# Neural-network predictions for known or invented materials (not simulated directly)

Sn₄Ni₃ZnO₁₂ in P2₁3, #198
functional: ML-r²SCAN, quasi-harmonic to first order
r²SCAN orientation-averaged coefficient of linear thermal expansion at 300 K: 7 10⁻⁶/K

Co5GaAl2B2 in P4/mbm
functional: ML-r²SCAN, quasi-harmonic to first order
r²SCAN orientation-averaged coefficient of linear thermal expansion at 300 K: 9 10⁻⁶/K